Approximate values: calculated results with some random noise added.

This section concerns migration of the Ni interstitial in garnet Y₃Al₅O₁₂ (q = +2, unpaired electrons: 2), whose barrier to long-range migration in three dimensions in approximate r2SCAN is about 1.01 eV.
Turning to migration of the Au interstitial in monoclinic hafnium dioxide (q = -1) (remark: The r2SCAN search in 96 sites also met a path whose top is at only about 1.6 eV), the approximate r2SCAN ΔEm for migration in the (1 0 0) plane amounts to about 2.1 eV.
Using approximate r2SCAN, we find that the ΔEm for migration in the (0 0 1) plane for migration of the Pd interstitial in rhombohedral lithium tantalate (q = 0) (remark: In r2SCAN a form with the displaced host atom further from the guest, or the host further rearranged, lies up to 0.4 eV below the lowest compact form) is 0.35 eV.
The approximate r2SCAN value of the ΔEm for migration in the (0 0 1) plane for migration of the Hf interstitial in wurtzite aluminum nitride (q = +2) is 2.93 eV.
We report the approximate r2SCAN barrier to long-range migration in three dimensions for diffusion of Ti-site Cr via Ti vacancies in rock-salt titanium monocarbide (remark: The search reached its limit of time before it had tried every likely hop, so a lower path is likelier than usual; The C atoms round a vacancy of Ti can bond to each other in many ways, of which a search meets only some) as about 7.1 eV.
The approximate r2SCAN data give the barrier to long-range migration in three dimensions for migration of the F interstitial in rock-salt titanium monocarbide as about 4.6 eV.
Q: What is the approximate HSE06 barrier to long-range migration in three dimensions for migration of the Be interstitial in zinc-blende ZnS (q = +2)? A: 1.43 eV.
What does approximate r2SCAN give for the ΔEm for migration in the (0 0 1) plane of migration of the Ru interstitial in bulk 2H-tungsten diselenide (q = 0, unpaired electrons: 2)? 0.85 eV.
System: migration of the Li interstitial in bulk 2H-tungsten diselenide (q = +1); functional: approximate HSE06; ΔEm for migration in the (0 0 1) plane: about 0.94 eV.
The ΔEm for migration in the (0 0 1) plane for migration of the F interstitial in corundum aluminium oxide (q = +1) (remark: At the highest saddle the closed shell isn't the lowest electronic state), according to approximate r2SCAN, is 2.21 eV.
We consider diffusion of Ti-site Cu via Ti vacancies in rock-salt titanium mononitride, for which the approximate r2SCAN barrier to long-range migration in three dimensions is 2.7 eV.
Method: approximate r2SCAN; property: ΔEm for migration in the (0 0 1) plane; structure: Fe migration by the interstitial mechanism in WS2 (P63/mmc, bulk 2H, charge 0, unpaired electrons: 2); value: 1.1 eV.
Entry for migration of the Ga interstitial in zinc-blende boron arsenide (q = +1) (remark: r2SCAN's barrier changed by -0.38 eV from the smaller supercell to the larger, so it may not be converged in the cell's size; In r2SCAN a form with the displaced host atom further from the guest, or the host further rearranged, lies up to 0.8 eV below the lowest compact form; The lowest form's or the saddle's largest moves, in the smaller cell and then in HSE06, add up to over 0.8 Å, so HSE06's value is less sure): approximate HSE06 barrier to long-range migration in three dimensions = about 0.54 eV.
Going by approximate r2SCAN, the ΔEm for migration in the (0 0 1) plane for diffusion of Si-site Bi via Si vacancies in 4H-silicon carbide (q = -2, unpaired electrons: 1) should be 3.1 eV.
The [0 0 1] migration barrier obtained with approximate r2SCAN for migration of the Ar interstitial in zircon-type ZrSiO₄ (q = 0) (remark: In r2SCAN a form with the displaced host atom further from the guest, or the host further rearranged, lies up to 0.2 eV below the lowest compact form) is about 0.27 eV.
Property: ΔEm for migration in the (0 0 1) plane; system: diffusion of O-site Cl via O vacancies in wurtzite beryllia (q = +3) (remark: The guest and the vacancy have formal charges of one sign, so they may repel, and be kept together only by the definition); approximate r2SCAN value: 3.0 eV.
For the barrier to long-range migration in three dimensions for N migration by the interstitial mechanism in MgO (Fm-3m, rock-salt, charge -1), the approximate r2SCAN value is 1.68 eV.
